crystal; space group; functional; hole mass [mₑ]
Rb₂BaH₄ (rubidium barium hydride); I4/mmm, #139; ML-r2SCAN; 1.2